tetragonal LaCu16B14PoS32 in I-4 was studied in ML-r2SCAN, where its magnetic moment equals 0.001 μB per atom.

Within ML-r2SCAN, orthorhombic La4PtGa3 in Pmm2 is found to have a magnetic moment of 0.016 μB per atom.